- Sr2CaCuGeSe7 (P63): ML-r2SCAN+rVV10 highest LO phonon frequency at Γ 307 1/cm
- Cu₃PtTe₄ (I4̄2m, tetragonal): ML-r2SCAN (remark: probably metallic, and in good metals electrons carry most of the heat) κph,min 0.380 W/(m K)
- Y₂AsI₃ (C2/m, monoclinic): ML-r2SCAN κph,min 0.306 W/(m K)
- La5Al3In2N10 (P3m1): ML-r2SCAN predicted direct band gap deformation potential ∂Eg,dir/∂ln V -1.36 eV